| Crystal | Space group | Functional | Remark | r²SCAN bandgap excluding SOC [eV] |
|---|---|---|---|---|
| BaS4Sn3 | Pm | ML-r²SCAN | - | 1.00 |
| LiCaOF | P4/nmm | ML-r²SCAN | - | 5.03 |
| C16H18Br2N2OZn | P-1 | ML-r²SCAN | - | 2.47 |
| Gd5O12Sc3 | R-3 | ML-r²SCAN | - | 4.35 |
| C7H5BiO7Te | P-1 | ML-r²SCAN | - | 3.25 |
| KLiHo2ZnCdP4 | P-3 | ML-r²SCAN | 4f levels left out | 1.05 |
| O7Sc3Ta | C2221 | ML-r²SCAN | - | 3.90 |
| La2ZnSnO5 | Cmc21 | ML-r²SCAN | - | 1.68 |
| Ba7F18I2MgSn | P-1 | ML-r²SCAN | - | 3.41 |
| La2O6PtRa | P21/c | ML-r²SCAN | - | 2.41 |
| GeSb2Se11Sr4 | I41/a | ML-r²SCAN | - | 1.19 |
| LaO16V4Y3 | Cmce | ML-r²SCAN | - | 3.44 |
| Co2PbSb2Zr | Pm | ML-r²SCAN | - | 0.78 |
| Sr3Al(BO3)3 | R-3 | ML-r²SCAN | - | 5.89 |
| AuN2P | P-1 | ML-r²SCAN | - | 1.37 |
| Cs3STaTe3 | R3m | ML-r²SCAN | - | 1.95 |
| Mg2O8W3 | C2/c | ML-r²SCAN | - | 1.61 |
| Rb2Ti6O13 | C2/m | ML-r²SCAN | - | 3.28 |
| F3H3Rb2Zr | P-62m | ML-r²SCAN | - | 4.41 |
| AsInLu2O9Sb2 | C2 | ML-r²SCAN | - | 2.39 |
| Br7Cr3Te | P3m1 | ML-r²SCAN | - | 1.52 |
| AlO4RbSi | P63 | ML-r²SCAN | - | 5.23 |
| Sb2SiS6 | Fdd2 | ML-r²SCAN | - | 2.22 |
| Cs2F12In3K | R-3m | ML-r²SCAN | - | 5.37 |